Estimated by a model fitted to DFT

According to surrogate r²SCAN+rVV10, CuRhO2(01-12) [R-3m] grown on AlInAs2(001) [P-4m2] [zincblende (100)] has an ideal work of separation of 1.2 J/m2. According to surrogate r²SCAN+rVV10, TbMg(100) [Pm-3m] grown on IrGe(001) [Pnma] has an ideal work of separation of 3.6 J/m2. At the surrogate r²SCAN+rVV10 level, NiSb(10-10) [P63/mmc] grown on CdSe(110) [F-43m] (remark: this method failed a lab check: work of separation) shows an ideal work of separation of 0.5 J/m2. At the surrogate r²SCAN+rVV10 level, Zn(10-10) [P63/mmc] grown on NiF2(100) [P42/mnm] (remark: this method failed a lab check: work of separation) shows an ideal work of separation of 0.5 J/m2.